Machine-learning estimates for possibly hypothetical materials (not simulated directly).

compound, space group, theory, predicted VBM–CBM gap [eV]
FePd5Mg2, Pm, ML-r2SCAN meta-GGA, 0.00